Surrogate-model predictions

ML-estimated HSE06 gives a single Be atom replacing In adjacent to the Ga-on-Zn substitution in crystalline InGaZnO4, with Ga and Zn ordered in rows a complex binding energy with E_F at the valence band's top of -0.14 eV.
surrogate HSE06 predicts that a nearest-neighbor pair of a lithium atom at an interstitial site and arsenic at an oxygen site in monoclinic HfO2 has a binding energy in the neutral charge state of 3.57 eV.
ML-predicted HSE06 predicts that O on N's site next to Y on Si's site in beta-Si3N4 has a binding energy (positive if they attract) (O_N(-3) + Y_Si(-1) → O_N–Y_Si(-4)) of -0.59 eV.
surrogate HSE06 gives the 1NN complex of W at a site normally held by Si with Zr substituting for Hf in hafnon, HfSiO4 an energy lowering upon pairing, W_Si(-1) + Zr_Hf(0) → W_Si–Zr_Hf(-1) of 0.54 eV.
estimated HSE06 predicts that the 1NN complex of B at a site normally held by Ga with a single Li interstitial in monoclinic Ga2O3 has a neutral-state association energy of 0.5 eV.
estimated HSE06 predicts that a complex of beryllium on the silicon site and a nitrogen atom occupying an oxygen site in sinoite (Si2N2O) has a stabilization energy of the pair in Be_Si(+1) + N_O(+1) → Be_Si–N_O(+2) of 3 eV.
ML-estimated HSE06 predicts that the nearest-neighbour configuration of K at an interstitial site and substitutional Sr on the Zr site in monoclinic ZrO2 in P21/c has a binding energy of the -1 complex of 0.65 eV.
ML-estimated HSE06 predicts that F substituting for Si and As substituting for Ge side by side in zinc-blende SiGe in F-43m (an ordered alloy) has a pair binding energy (As_Ge(+1) + F_Si(0) → As_Ge–F_Si(+1)) of 0.98 eV.
ML-estimated HSE06 gives a Sn atom occupying a Zn site next to a Zn_i interstitial in wurtzite ZnO in P63mc a neutral binding energy of 0.05 eV.
ML-estimated HSE06 gives an empty B lattice site next to the Sn_B substitutional defect in cubic BAs in F-43m a binding energy (positive if they attract) (Sn_B(+1) + v_B(-3) → Sn_B–v_B(-2)) of 1.82 eV.
surrogate HSE06 gives C at a site normally held by O and the As_O substitutional defect side by side in theta-Al2O3 a binding energy for As_O(-1) + C_O(-2) → As_O–C_O(-3) of -0.24 eV.
ML-HSE06 predicts that Br occupying one As site immediately neighbouring the Sn-on-Ga substitution in zinc-blende GaAs has a binding energy (positive if they attract) (Br_As(+2) + Sn_Ga(+1) → Br_As–Sn_Ga(+3)) of -0.84 eV.
ML-HSE06 predicts that the Hf_Sn-S_O complex in α-SnO has a binding energy in the neutral charge state of -0.04 eV.
estimated HSE06 predicts that the Fe_i-H_i complex in rhombohedral LaAlO3 in R-3c has an energy lowering upon pairing, Fe_i(+2) + H_i(+1) → Fe_i–H_i(+3) of 0.02 eV.
surrogate HSE06 predicts that N on O's site next to P on O's site in cubic In2O3 has a binding energy (attraction positive) for N_O(+1) + P_O(+3) → N_O–P_O(+4) of 3.02 eV.
ML-HSE06 gives the La_Ca substitutional defect in the first coordination shell of an interstitial Cl atom in α-CaF2 a binding energy in the neutral charge state of 5.3 eV.